ML-r2SCAN predicts that melt-quenched amorphous Ti0.68B0.32O1.653N0.124 (remark: a learned potential made the glass) has a static dielectric constant of 19.5.